## HgAl2GeAs4 (I-42m), (001) surface
ML-DFT-r2SCAN results
ionization potential: 5.26 eV